Values estimated by a neural network.

* amorphous Ga₀.₀₈Ge₀.₁₈Te₀.₄₇Se₀.₂₇: ML-hybrid DFT (HSE06) (remark: a learned potential made the glass) estimated band gap (tail states excluded) 1.50 eV
* Ta₅Al₃Pd₂Rh₁₀ [No. 123]: ML-DFT (r2SCAN) plasma frequency ω_p 3.53 eV
* AuPb₂ on top of SiGe(001): ML-r2SCAN with HSE06 band edges (remark: this method failed a lab check) electron barrier height 0.81 eV
* ordered Zr₀.₁₂₅Ti₀.₈₇₅O₂ [No. 166]: ML-DFT (r2SCAN) (remark: without LO-TO splitting) highest optical phonon frequency at Γ 808 1/cm
* CoB₃C₃ [No. 12]: ML-hybrid DFT (HSE06) estimated energy gap 0.03 eV
* Ru3Ag on amorphous SiO2: ML-DFT (r2SCAN) (remark: a learned potential made the glass) work of adhesion W_ad for rigid separation 0.43 J m-2
* LaCuMnSe3 [P21/m]: ML-GW (G0W0@r2SCAN) estimated energy gap 1.44 eV
* Pd₄AuCd₃ [No. 123]: ML-DFT (r2SCAN) plasma frequency ω_p 5.99 eV
* amorphous Hf₀.₃₈Al₀.₃₈Y₀.₂₄O₁.₆₉: ML-r2SCAN+rVV10 (remark: a learned potential made the glass) density ρ 6.41 g/cm^3
* calcium monosilicide on top of N-terminated diamond(110): ML-DFT (r2SCAN) interfacial energy 4.60 J m-2
* Rh [Fm-3m], dilute W solute: ML-DFT (r2SCAN) solution enthalpy referenced to the pure solute element -1.14 eV
* amorphous Zr68Si17Nb15 oxide: ML-r2SCAN+rVV10 (remark: a learned potential made the glass) density ρ 4.84 g/cm^3
* amorphous GeAlOxNy (Ge:Al = 59:41, O:N = 94:6): ML-DFT (r2SCAN) (remark: a learned potential made the glass) formation energy -2.38 eV atom⁻¹
* N₃CrWO₆S₃ [No. 176]: ML-DFT (r2SCAN) (remark: without LO-TO splitting) highest optical phonon frequency at Γ 1673 1/cm
* Co₂C [No. 58]: ML-DFT (r2SCAN) (remark: without LO-TO splitting) highest optical phonon frequency at Γ 716 1/cm
* MgYOAs [No. 29], neutral yttrium vacancy (V_Y), Y-rich: ML-DFT (r2SCAN) defect formation enthalpy ΔH_f 7.37 eV